Machine-learning estimates, not calculations

Calculations on an I-43d Y2C3 (100)/Pm-3m YPd3 (100) junction with ML-r2SCAN+rVV10 yield an interface separation energy of 2.79 J m⁻².

With ML-r2SCAN+rVV10, we obtain for a Ti (0001)/NaF (110) stack (remark: this method failed a lab check: a work of adhesion's change between two substrates) a work of interfacial separation per unit area of 1.41 J m⁻².

Calculations on a Fm-3m Ar (111)/R-3 MgTiO3 (0001) junction with ML-r2SCAN+rVV10 yield an interface separation energy of 0.15 J m⁻².

With ML-r2SCAN+rVV10, we obtain for a P6_3/mmc Pt2Si3 (0001)/Fm-3m RbBr (100) junction (remark: this method failed a lab check: work of separation) an interface separation energy of 0.5 J m⁻².

Calculations on a Pmmn RuB2 (100)/Pnma YF3 (010) junction with ML-r2SCAN+rVV10 (remark: this method failed a lab check: work of separation) yield an interface separation energy of 0.49 J m⁻².

Calculations on a P4_2/mnm RuO2 (100)/P-42_1m AgYTe2 (100) junction with ML-r2SCAN+rVV10 (remark: this method failed a lab check: work of separation) yield an interface separation energy of 1.39 J m⁻².

Calculations on Cmcm BaPdS2(110) on I-42d CuAlSe2(101) with ML-r2SCAN+rVV10 yield an interface separation energy of 0.59 J m⁻².

Calculations on P42/mnm MgF2(110) on Pa-3 ZnSe2(100) with ML-r2SCAN+rVV10 yield an interface separation energy of 0.44 J m⁻².

Calculations on Fd-3m ZrMo2(110) on P4/mmm PdHg(110) with ML-r2SCAN+rVV10 yield an interface separation energy of 3.3 J m⁻².

Calculations on Fm-3m TiN(100) on Pnma CaTiO3(001) with ML-r2SCAN+rVV10 (remark: this method failed a lab check: work of separation) yield an interface separation energy of 1.54 J m⁻².

Calculations on an I-42d AgAlS2 (101)/Pm-3m ScF3 (100) junction with ML-r2SCAN+rVV10 yield an interface separation energy of 1.06 J m⁻².

Calculations on a P-6m2 WC (11-20)/Fm-3m Cs2TeBr6 (111) junction with ML-r2SCAN+rVV10 (remark: this method failed a lab check: work of separation) yield an interface separation energy of 1.09 J m⁻².

Calculations on an Ibam SiS2 (100)/P4_2/mnm NiF2 (101) junction with ML-r2SCAN+rVV10 yield an interface separation energy of 0.26 J m⁻².

Calculations on a Fm-3m Au (111)/Fm-3m ThN (100) junction with ML-r2SCAN+rVV10 yield an interface separation energy of 2.65 J m⁻².

With ML-r2SCAN+rVV10, we obtain for a Fm-3m LaBi (100)/Pm-3m YZn (110) junction an interface separation energy of 1.44 J m⁻².

Calculations on a Fm-3m Pb (111)/P6_3mc BeO (0001)A junction with ML-r2SCAN+rVV10 (remark: this method failed a lab check: work of separation) yield an interface separation energy of 0.56 J m⁻².

Calculations on a P6/mmm FeSn (20-21)/P6_3/mmc Co (0001) junction with ML-r2SCAN+rVV10 yield an interface separation energy of 3.06 J m⁻².

With ML-r2SCAN+rVV10, we obtain for an I-43d Y2C3 (100)/P-43m Cu3VSe4 (100) junction (remark: this method failed a lab check: work of separation) an interface separation energy of 1.88 J m⁻².

Calculations on a Fm-3m Au (111)/Pbam Ru5Si3 (010) junction with ML-r2SCAN+rVV10 yield an interface separation energy of 2.98 J m⁻².

Calculations on Fm-3m InTe(100) on P63/mmc WSe2(0001) with ML-r2SCAN+rVV10 (remark: this method failed a lab check: work of separation) yield an interface separation energy of 0.32 J m⁻².

Calculations on a Pm-3m NiAl (110)/Fm-3m LaTe (100) junction with ML-r2SCAN+rVV10 yield an interface separation energy of 1.47 J m⁻².

Calculations on Fm-3m Co2FeAl(111) on Pnma PdSi(101) with ML-r2SCAN+rVV10 yield an interface separation energy of 4.07 J m⁻².

With ML-r2SCAN+rVV10, we obtain for an Im-3m Mo (100)/P2_1/c Pb2O3 (100) junction (remark: this method failed a lab check: work of separation) an interface separation energy of 3.03 J m⁻².

With ML-r2SCAN+rVV10, we obtain for a P6/mmm LaZn5 (10-10)/P6_3/mmc Tm (10-10) junction an interface separation energy of 2.87 J m⁻².

With ML-r2SCAN+rVV10, we obtain for F-43m CuI(110) on R-3m Ba3Nb2O8(0001) an interface separation energy of 0.28 J m⁻².

With ML-r2SCAN+rVV10, we obtain for a P4_2/mnm CrO2 (110)/P-4m2 InGaAs2 (100) [zincblende (110)] junction (remark: this method failed a lab check: work of separation) an interface separation energy of 0.84 J m⁻².

With ML-r2SCAN+rVV10, we obtain for a P6_3/mmc Ru (0001)/R-3m LaCuO2 (01-12) junction (remark: this method failed a lab check: work of separation) an interface separation energy of 1.61 J m⁻².

Calculations on a Cmcm LaRh (010)/P6_3/mmc MoTe2 (0001) junction with ML-r2SCAN+rVV10 (remark: this method failed a lab check: work of separation) yield an interface separation energy of 0.78 J m⁻².

Calculations on a R-3m RbSmO2 (0001)/Pm-3m CsBr (110) junction with ML-r2SCAN+rVV10 yield an interface separation energy of 0.2 J m⁻².

Calculations on a Fm-3m Cu (110)/I4/mmm NbPd3 (101) junction with ML-r2SCAN+rVV10 yield an interface separation energy of 4.35 J m⁻².

Calculations on Au(111) on W5Si3(101) (W5Si3 structure) with ML-r2SCAN+rVV10 (remark: this method has passed no lab check, and failed one on pairs that react) yield a work of interfacial separation per unit area of 2.79 J m⁻².

Calculations on I-42m Cu2ZnSiTe4(001) on I-43m Ca4Al6O13(100) with ML-r2SCAN+rVV10 yield an interface separation energy of 0.56 J m⁻².